Properties predicted by machine learning for possibly hypothetical materials (not simulated directly).

With ML-r²SCAN and r²SCAN+rVV10, we obtain for GeS2 [C2/m] a highest polar longitudinal frequency of 449 cm-1. Calculations on Cu1 Ir1 Mg1 Pt1 [Cmmm] with ML-r²SCAN yield a highest plasma frequency of 6.42 eV. Calculations on At1 Cs1 O8 P2 [C2/m] with ML-r²SCAN + SOC yield a valence spin splitting coefficient α of 0.0000 eV Å. With ML-r²SCAN+rVV10, we obtain for amorphous Si59Ti25La16 oxide (remark: a learned potential made the glass) a mean coordination of the cations of 4.75.